Estimates only: a machine-learned model predicted what each named method would give, and no value below is a calculation or measurement. Some random noise has been added.

The ML-estimated HSE06 hybrid DFT interstitial trapping energy for one platinum atom in an interstitial position held at the dopant-decorated vacancy B2V in diamond-cubic Ge (Fd-3m) (remark: all defects neutral) is about 4.1 eV.
Using ML-estimated HSE06 hybrid DFT, we find that the pair binding energy (neutral pair from neutral constituents, > 0 is attractive) for V_Ge–C_Si in zinc-blende SiGe (ordered mixed crystal) is 0.04 eV.
For a vacant site bordered by one Sn and three N in substitutional positions in diamond-cubic Ge (Fd-3m), ML-estimated HSE06 hybrid DFT gives the overall cluster binding energy (all species neutral, positive when more stable than the fully separated parts) as 5.5 eV.
With the ML-estimated HSE06 hybrid DFT functional, the stepwise interstitial binding energy for an extra chromium atom between lattice sites added to the Be4V complex in diamond cubic Si (Fd-3m) (remark: all defects neutral) works out to about 2.2 eV.
For Br on Ge's site next to Sc on Si's site in zinc-blende SiGe (F-43m, an ordered alloy), ML-estimated HSE06 hybrid DFT gives the complex binding energy (neutral pair from neutral constituents, energy released on pairing) as 2.93 eV.
If you need the interstitial trapping energy for a vacant site bordered by three Be in substitutional positions in diamond-cubic Ge (Fd-3m) after capturing a single vanadium interstitial (remark: all defects neutral), ML-estimated HSE06 hybrid DFT gives about 1.7 eV.
With ML-estimated HSE06 hybrid DFT, the binding energy of the added interstitial for the zirconium interstitial added to the vacancy-centred In4V cluster in Ge (remark: all defects neutral) is 1.3 eV.
Property: pair binding energy (neutral pair from neutral constituents, energy cost of separating the pair); system: the germanium vacancy adjacent to a manganese-on-germanium substitution in zinc-blende Si₀.₅Ge₀.₅ (ordered alloy phase); ML-estimated HSE06 hybrid DFT value: 0.47 eV.
Checked the ML-estimated HSE06 hybrid DFT interstitial detachment energy (cost of moving the added interstitial far from the cluster, all species neutral) for elemental silicon (Si) containing an interstitial lithium atom attached to a vacancy decorated with four P on adjacent substitutional sites and got 2.54 eV.
The ML-estimated HSE06 hybrid DFT number for the interstitial detachment energy (cost of moving the added interstitial far from the cluster, all species neutral) of the complex formed when an interstitial tungsten atom joins the N4V cluster in α-germanium is about 3.45 eV.
For a system consisting of the nickel-rhenium pair (Ni_Si–Re_Ge) in zinc-blende Si₀.₅Ge₀.₅ (F4̄3m, No. 216, ordered mixed crystal), the ML-estimated HSE06 hybrid DFT pair binding energy (positive = bound) for neutral pair from neutral constituents is 0.8 eV.
With ML-estimated HSE06 hybrid DFT, the total neutral-cluster binding energy for the AsTe2V complex in Ge is about 6.30 eV.
Note on the defect in Ge made by adding the Na_i defect to the vacancy-centred Be3V cluster (remark: all defects neutral): stepwise interstitial binding energy with ML-estimated HSE06 hybrid DFT is 2.8 eV.
Based on ML-estimated HSE06 hybrid DFT, the binding energy of the added interstitial for the Cl_i defect trapped by a single PV defect in diamond-cubic Ge (Fd-3m) (remark: all defects neutral) is estimated at 2.92 eV.
If you need the E<sub>b</sub> (energy released on pairing) for neutral pair from neutral constituents for a pair made of Sn on a lattice site and a Zn interstitial defect (Sn<sub>Ge</sub>–Zn<sub>i</sub>) in diamond-cubic germanium (Fd-3m), ML-estimated HSE06 hybrid DFT gives 0.3 eV.
For a complex of a substitutional Ni impurity and the N interstitial in diamond cubic Si (Fd$\bar{3}$m, cubic), ML-estimated HSE06 hybrid DFT gives the binding energy for neutral defects (> 0 is attractive) as 1.7 eV.
Question: For W on Si's site next to interstitial Ni in zinc-blende SiGe (F-43m, an ordered alloy), what is the pairing energy for neutral pair from neutral constituents (energy cost of separating the pair) in ML-estimated HSE06 hybrid DFT? Answer: about 1.7 eV.
